Machine-learning estimates, not calculations

When F-43m BAs(110)/F-43m CuI(110) is calculated with estimated r2SCAN+rVV10, the ideal work of separation is 0.3 J/m².